Estimated by a model fitted to DFT

{"formula": "anatase titanium(IV) oxide", "sg": "I41/amd, #141", "case": "vacancy-assisted diffusion of substitutional Si on O sites, q=0", "xc": "surrogate HSE06", "migration barrier [eV]": 2.27}
{"formula": "Si", "sg": "Fd-3m", "case": "Hf migration by the interstitial mechanism, diamond-cubic, charge +2", "xc": "ML-estimated r²SCAN", "migration barrier [eV]": 1.95}
{"formula": "GeO2", "sg": "P42/mnm", "case": "vanadium migration by the interstitial mechanism, rutile, charge 0", "xc": "ML-estimated r²SCAN", "migration barrier [eV]": 0.86}
{"formula": "aluminium arsenide", "case": "interstitial Ta (Ta_i) diffusion, q=+2", "xc": "estimated r²SCAN", "migration barrier [eV]": 2.02}
{"formula": "gallium(III) antimonide", "case": "interstitial B (B_i) diffusion, q=+3", "xc": "estimated HSE06", "migration barrier [eV]": 0.95}
{"formula": "tetragonal strontium titanium trioxide", "sg": "I4/mcm, #140", "case": "interstitial Lu (Lu_i) diffusion, q=+3", "xc": "ML-estimated r²SCAN", "migration barrier [eV]": 2.09}
{"formula": "fluorite-type nickel disilicide", "sg": "Fm-3m, #225", "case": "vacancy-assisted diffusion of substitutional Te on Si sites", "xc": "ML-estimated r²SCAN", "migration barrier [eV]": 1.82}
{"formula": "bixbyite diindium trioxide", "sg": "Ia-3, #206", "case": "interstitial H (H_i) diffusion, q=-1", "xc": "estimated HSE06", "migration barrier [eV]": 1.31}
{"formula": "cadmium(II) telluride", "case": "vacancy-assisted diffusion of substitutional Sn on Cd sites, q=-2", "xc": "ML-estimated HSE06", "migration barrier [eV]": 1.41}
{"formula": "SiGe", "sg": "F-43m", "case": "La migration by the interstitial mechanism, ordered zinc-blende, charge +1", "xc": "ML-estimated HSE06", "migration barrier [eV]": 1.65}
{"formula": "tetragonal zirconium(IV) oxide", "sg": "P42/nmc, #137", "case": "interstitial Mn (Mn_i) diffusion, q=+2", "xc": "estimated r²SCAN", "migration barrier [eV]": 2}
{"formula": "tetragonal tin(II) oxide", "sg": "P4/nmm, #129", "case": "interstitial Sb (Sb_i) diffusion, q=+3", "xc": "ML-HSE06", "migration barrier [eV]": 1.02}
{"formula": "germanium", "case": "interstitial Re (Re_i) diffusion, q=0", "xc": "ML-predicted r²SCAN", "migration barrier [eV]": 0.86}
{"formula": "bulk 2H-moly disulfide", "sg": "P63/mmc, #194", "case": "interstitial Ba (Ba_i) diffusion, q=+2", "xc": "ML-estimated r²SCAN", "migration barrier [eV]": 1.45}
{"formula": "bixbyite scandium sesquioxide", "sg": "Ia-3, #206", "case": "interstitial Fe (Fe_i) diffusion, q=+2", "xc": "ML-predicted HSE06", "migration barrier [eV]": 1.41}
{"formula": "garnet Y3Al5O12", "sg": "Ia-3d, #230", "case": "interstitial Ta (Ta_i) diffusion, q=+3", "xc": "ML-predicted HSE06", "migration barrier [eV]": 1.52}
{"formula": "aluminium nitride", "case": "interstitial Ar (Ar_i) diffusion, q=0", "xc": "ML-estimated r²SCAN", "migration barrier [eV]": 0.89}
{"formula": "hexagonal lanthanum sesquioxide", "sg": "P-3m1, #164", "case": "interstitial Se (Se_i) diffusion, q=-2", "xc": "estimated r²SCAN", "migration barrier [eV]": 0.97}
{"formula": "cuprite red copper oxide", "sg": "Pn-3m, #224", "case": "interstitial Zn (Zn_i) diffusion, q=0", "xc": "ML-predicted HSE06", "migration barrier [eV]": 0.44}
{"formula": "gallium monoarsenide", "case": "vacancy-assisted diffusion of substitutional Cl on As sites, q=+3", "xc": "ML-predicted r²SCAN", "migration barrier [eV]": 2.3}
{"formula": "3C-carborundum", "sg": "F-43m, #216", "case": "vacancy-assisted diffusion of substitutional Nb on C sites, q=-2", "xc": "ML-estimated r²SCAN", "migration barrier [eV]": 4.43}
{"formula": "Au", "sg": "Fm-3m", "case": "Mg migration by the vacancy mechanism, fcc, on Au's site, paired with a vacancy of Au", "xc": "ML-predicted r²SCAN", "migration barrier [eV]": 0.55}
{"formula": "ZnSe", "sg": "F-43m", "case": "Br migration by the interstitial mechanism, zinc-blende, charge +1", "xc": "ML-HSE06", "migration barrier [eV]": 0.72}
{"formula": "bulk 2H-tungsten(IV) selenide", "sg": "P63/mmc, #194", "case": "interstitial vanadium diffusion, q=+1", "xc": "surrogate r²SCAN", "migration barrier [eV]": 1.28}
{"formula": "Rh", "sg": "Fm-3m", "case": "K migration by the vacancy mechanism, fcc, on Rh's site, paired with a vacancy of Rh", "xc": "surrogate r²SCAN", "migration barrier [eV]": 2.13}
{"formula": "zinc monoxide", "case": "vacancy-assisted diffusion of substitutional Mo on Zn sites, q=+2", "xc": "ML-predicted r²SCAN", "migration barrier [eV]": 2.02}
{"formula": "indium monophosphide", "case": "interstitial Mn (Mn_i) diffusion, q=+1", "xc": "ML-estimated r²SCAN", "migration barrier [eV]": 0.91}
{"formula": "bulk 2H-tungsten(IV) sulfide", "sg": "P63/mmc, #194", "case": "interstitial Se (Se_i) diffusion, q=+1", "xc": "estimated HSE06", "migration barrier [eV]": 0.98}
{"formula": "zinc-blende boron nitride", "sg": "F-43m, #216", "case": "interstitial Re (Re_i) diffusion, q=+1", "xc": "ML-estimated r²SCAN", "migration barrier [eV]": 2.28}
{"formula": "LiTaO3", "sg": "R3c", "case": "Fe migration by the interstitial mechanism, rhombohedral, charge +1", "xc": "ML-HSE06", "migration barrier [eV]": 1.24}
{"formula": "polar orthorhombic hafnium(IV) oxide", "sg": "Pca21, #29", "case": "vacancy-assisted diffusion of substitutional Re on Hf sites, q=-3", "xc": "surrogate r²SCAN", "migration barrier [eV]": 3.12}
{"formula": "ordered crystalline indium gallium zinc oxide", "sg": "P2/m, #10", "case": "interstitial Co (Co_i) diffusion, q=+3", "xc": "ML-estimated r²SCAN", "migration barrier [eV]": 1.17}